Rough figures, taken from calculations and perturbed at random

compound & space group & system & functional & remark & result \\
\hline
monoclinic HfO2 & - & zirconium replacing a hafnium atom next to a hydrogen interstitial & approximate HSE06 & - & energy of the +1/-1 transition above the valence band top 4.04 eV \\
α-quartz SiO2 & P3221 & Mg on Si's site next to a vacancy of O & approximate HSE06 & the host may rearrange around Mg_Si–v_O(+2); a lower state of Mg_Si–v_O(+2) may be missing; Mg_Si–v_O(+2) may not be converged & location of ε(+2/+1) above the valence band edge 0.93 eV \\
β-Ga2O3 & - & nearest-neighbour pair of Sn substituting for Ga and Li on the Ga sublattice & approximate HSE06 & - & ε(0/-1) above the valence band maximum 1.17 eV \\
monoclinic ZrO2 & P21/c & Cl_O-Si_Zr complex & approximate HSE06 & the host may rearrange around Cl_O–Si_Zr(+3) & +3/+1 charge-state transition energy above the VBM 0.6 eV \\